{"compound": "KTaₓSb₁₋ₓO₃ (x = 0.5)/KₓAg₁₋ₓNbO₃ (x = 0.5) interface, strained to CaTiO₃ (001)", "method": "an ML model of a dielectric-dependent hybrid with spin–orbit coupling", "remark": "this method failed a lab check", "valence-band edge of KTa₀.₅Sb₀.₅O₃ above that of K₀.₅Ag₀.₅NbO₃ [eV]": -1.4}